Surrogate-model predictions

[ML-predicted HSE06] wurtzite BeO, one N atom in place of a host O atom and La occupying one Be site on neighbouring sites: binding energy for La_Be(-1) + N_O(-1) → La_Be–N_O(-2) = -0.03 eV
[ML-estimated HSE06] rock-salt MgO, Re on Mg's site next to interstitial H: binding energy (positive if they attract) (Fermi level at the conduction band's bottom) = 0.49 eV